# Surrogate-model predictions for possibly hypothetical materials

Formula; Functional; Remark; Electron barrier from the first layer into the second [eV]
Si0.71875Ge0.28125/Si0.6875Ge0.3125 on Si0.5Ge0.5(001); ML-HSE06 + SOC; this method failed a lab check; 0.03
Si/In0.4375Ga0.5625As0.8125P0.1875 on Si0.75Ge0.25(001); ML-HSE06 + SOC; this method failed a lab check; 0.28
AlGaP (68.75% Al)–InAlAs (50% In) heterointerface on a (110) Al0.375Ga0.625P substrate; ML-HSE06 + SOC; this method failed a lab check; -0.25
GaAsSb (50% Sb)–In0.0625Al0.875Ga0.0625As heterointerface on a (110) GaAs substrate; ML-HSE06 + SOC; this method failed a lab check; 0.05